At the ML-DFT (r2SCAN) level, a-Mo<sub>74</sub>B<sub>15</sub>Ni<sub>11</sub> (remark: a learned potential made the glass) shows a formation energy E<sub>f</sub> of 0.15 eV/atom.
At the ML-r2SCAN+rVV10 level, melt-quenched amorphous La<sub>2</sub>O<sub>3</sub>-HfO<sub>2</sub> (molar ratio 77:23) (remark: a learned potential made the glass) shows a formation energy E<sub>f</sub> of -3.70 eV/atom.
According to ML-r2SCAN+rVV10, melt-quenched amorphous Zr<sub>0.55</sub>La<sub>0.17</sub>Ge<sub>0.16</sub>Hf<sub>0.12</sub>O<sub>1.02</sub>N<sub>0.6</sub> (remark: a learned potential made the glass) has a formation energy E<sub>f</sub> of -2.67 eV/atom.
According to ML-DFT (r2SCAN), a-Co<sub>68</sub>Sc<sub>20</sub>B<sub>12</sub> (remark: a learned potential made the glass) has a formation energy E<sub>f</sub> of -0.08 eV/atom.
According to ML-r2SCAN+rVV10, a-La<sub>89</sub>Ge<sub>11</sub> (remark: a learned potential made the glass) has a formation energy E<sub>f</sub> of -0.16 eV/atom.
At the ML-DFT (r2SCAN) level, a-Ni<sub>50</sub>Al<sub>28</sub>B<sub>22</sub> (remark: a learned potential made the glass) shows a formation energy E<sub>f</sub> of -0.33 eV/atom.
At the ML-r2SCAN+rVV10 level, melt-quenched amorphous Na<sub>2</sub>O-Ta<sub>2</sub>O<sub>5</sub> (molar ratio 52:48) (remark: a learned potential made the glass) shows a formation energy E<sub>f</sub> of -2.73 eV/atom.
According to ML-r2SCAN+rVV10, amorphous Zr79Mg21 oxide (remark: a learned potential made the glass) has a formation energy E<sub>f</sub> of -3.55 eV/atom.
At the ML-r2SCAN+rVV10 level, melt-quenched amorphous SiO<sub>2</sub>-Al<sub>2</sub>O<sub>3</sub>-Na<sub>2</sub>O (molar ratio 87.6:9:3.4) (remark: a learned potential made the glass) shows a formation energy E<sub>f</sub> of -2.98 eV/atom.
According to ML-r2SCAN+rVV10, amorphous Al65Co35 oxide (remark: a learned potential made the glass) has a formation energy E<sub>f</sub> of -2.77 eV/atom.
At the ML-r2SCAN+rVV10 level, melt-quenched amorphous In<sub>2</sub>O<sub>3</sub>-SiO<sub>2</sub>-ZnO (molar ratio 48.1:26.7:25.2) (remark: a learned potential made the glass) shows a formation energy E<sub>f</sub> of -2.00 eV/atom.
At the ML-DFT (r2SCAN) level, a-Fe<sub>44</sub>Co<sub>37</sub>Ta<sub>13</sub>Mo<sub>6</sub> (remark: a learned potential made the glass) shows a formation energy E<sub>f</sub> of 0.12 eV/atom.